Task: estimate the ML model of a learned potential result for amorphous Si81Y19 oxynitride with 12% N.
Answer: density 2.88 g/cm^3

Q: What does an ML model of a learned potential give for amorphous Y49Ti34Sb17 oxide?
A: The density is 4.80 g/cm^3.

Q: What does an ML model of a learned potential give for amorphous gallium-selenium-sulfur (57 at.% Ga, 31 at.% Se and 12 at.% S)?
A: The density is 4.47 g/cm^3.

Q: What does an ML model of a learned potential give for amorphous silicon-arsenic-selenium-sulfur (9 at.% Si, 6 at.% As, 10 at.% Se and 75 at.% S)?
A: The density is 2.22 g/cm^3.

Q: What does an ML model of a learned potential give for amorphous arsenic-antimony-selenium-sulfur (36 at.% As, 26 at.% Sb, 26 at.% Se and 12 at.% S)?
A: The density is 4.72 g/cm^3.

Q: What does an ML model of a learned potential give for amorphous Si43Sr33Mg24 oxynitride with 23% N?
A: The density is 3.46 g/cm^3.

Task: estimate the ML model of a learned potential result for amorphous gallium-germanium-sulfur (28 at.% Ga, 19 at.% Ge and 53 at.% S).
Answer: density 3.47 g/cm^3

Q: What does an ML model of a learned potential give for a-Si17.8La16.7Ti2.6O56.5N6.3?
A: The density is 4.51 g/cm^3.

Q: What does an ML model of a learned potential give for amorphous gallium-silicon-tellurium-selenium (26 at.% Ga, 19 at.% Si, 15 at.% Te and 40 at.% Se)?
A: The density is 4.15 g/cm^3.

Q: What does an ML model of a learned potential give for amorphous vanadium-antimony-tellurium-selenium (20 at.% V, 28 at.% Sb, 18 at.% Te and 34 at.% Se)?
A: The density is 5.20 g/cm^3.

Task: estimate the ML model of a learned potential result for amorphous germanium-arsenic-sulfur (21 at.% Ge, 12 at.% As and 67 at.% S).
Answer: density 2.52 g/cm^3

Task: estimate the ML model of a learned potential result for a-Si22.4Al9.2Y3.9O64.5.
Answer: density 2.64 g/cm^3

Q: What does an ML model of a learned potential give for amorphous Si64La19Y17 oxide?
A: The density is 3.60 g/cm^3.

Q: What does an ML model of a learned potential give for a-Si29.3Mg10.8O40.7N19.2?
A: The density is 2.67 g/cm^3.

Q: What does an ML model of a learned potential give for amorphous As13Ge7S67Se13?
A: The density is 2.67 g/cm^3.

Task: estimate the ML model of a learned potential result for amorphous Mg29La27Ti25Si19 oxide.
Answer: density 4.39 g/cm^3

Task: estimate the ML model of a learned potential result for a-Si33.5Sr2.3Sc1.9O43N19.3.
Answer: density 2.73 g/cm^3

Q: What does an ML model of a learned potential give for a-Ta23.2Mg9.5O67.4?
A: The density is 6.09 g/cm^3.

Q: What does an ML model of a learned potential give for amorphous antimony-tellurium-selenium (64 at.% Sb, 20 at.% Te and 16 at.% Se)?
A: The density is 5.96 g/cm^3.

Task: estimate the ML model of a learned potential result for amorphous gallium-germanium-silicon-tellurium (43 at.% Ga, 4 at.% Ge, 15 at.% Si and 38 at.% Te).
Answer: density 4.86 g/cm^3

Task: estimate the ML model of a learned potential result for amorphous gallium-germanium-selenium-sulfur (14 at.% Ga, 29 at.% Ge, 39 at.% Se and 18 at.% S).
Answer: density 4.27 g/cm^3

Task: estimate the ML model of a learned potential result for a-Si20.5Mg8.5Ta4.6Ti1.8O64.6.
Answer: density 3.20 g/cm^3

Task: estimate the ML model of a learned potential result for amorphous silicon-tellurium (23 at.% Si and 77 at.% Te).
Answer: density 4.69 g/cm^3

Q: What does an ML model of a learned potential give for amorphous As16Si14Se39Te31?
A: The density is 4.28 g/cm^3.

Q: What does an ML model of a learned potential give for a-Si23.7Mg7.3Sr7.3O61.8?
A: The density is 2.87 g/cm^3.

Task: estimate the ML model of a learned potential result for a-Si24Ta9.8O53.6N12.6.
Answer: density 3.90 g/cm^3

Q: What does an ML model of a learned potential give for amorphous gallium-arsenic-selenium-sulfur (11 at.% Ga, 6 at.% As, 74 at.% Se and 9 at.% S)?
A: The density is 4.08 g/cm^3.

Q: What does an ML model of a learned potential give for amorphous gallium-silicon-antimony-selenium (23 at.% Ga, 18 at.% Si, 28 at.% Sb and 31 at.% Se)?
A: The density is 4.81 g/cm^3.

Q: What does an ML model of a learned potential give for amorphous Si₀.₅₈Sr₀.₂₄Y₀.₁₈O₀.₉₀₆N₀.₅₀₉?
A: The density is 3.68 g/cm^3.

Q: What does an ML model of a learned potential give for a-Ga32.4Y11.4O37.1N19.1?
A: The density is 4.66 g/cm^3.

Task: estimate the ML model of a learned potential result for amorphous Si88Sr12 oxide.
Answer: density 2.48 g/cm^3

Q: What does an ML model of a learned potential give for a-Ta16.5Si15.5In3.2O40.2N24.6?
A: The density is 5.55 g/cm^3.